Nd3Zn11 [Immm] was studied in ML-r2SCAN meta-GGA, where its plasma frequency ωp equals 3.58 eV.

Zn3CdB6O13 (10-10) [R3m] was studied in ML-DFT (PBEsol), where its surface energy γ equals 1.14 J/m2.